Surrogate-model predictions

| Crystal | Method | Remark | Work of separation [J/m²] |
|---|---|---|---|
| titanium monoselenide (10-10) on top of SmRh (110) | ML-predicted r2SCAN+rVV10 | - | 1.86 |
| silicon ditelluride (01-11) on top of diplatinum silicide (101) | ML-predicted r2SCAN+rVV10 | - | 1.35 |
| ZrRu (111) on top of titanium(III) oxide (0001) | ML-predicted r2SCAN+rVV10 | - | 2.61 |
| lanthanum yttrium oxide (110) on top of zinc silicon arsenide (100) | ML-predicted r2SCAN+rVV10 | - | 1.01 |
| discandium carbide (0001) on top of hafnium silicate (100) | ML-predicted r2SCAN+rVV10 | this method failed a lab check: work of separation | 1.97 |
| zirconium (10-10) on top of titanium trialuminide (001) | ML-predicted r2SCAN+rVV10 | - | 3.74 |
| P-6m2 MoP(10-10) on P63/mmc Ta4AlC3(0001) | ML-predicted r2SCAN+rVV10 | - | 4.27 |
| calcium iodide (0001) on top of CsS (010) | ML-predicted r2SCAN+rVV10 | - | 0.16 |
| hafnium diboride (10-11) on top of strontium telluride (100) | ML-predicted r2SCAN+rVV10 | this method failed a lab check: work of separation | 0.95 |
| CuAu (101) on top of FeNi3 (100) | ML-predicted r2SCAN+rVV10 | - | 3.41 |
| Fm-3m Ni(100) on P-62m Pd2Si(11-21) | ML-predicted r2SCAN+rVV10 | - | 4.04 |
| P63mc CdSe(10-10) on P-3m1 Ge2Sb2Te5(0001) | ML-predicted r2SCAN+rVV10 | - | 0.33 |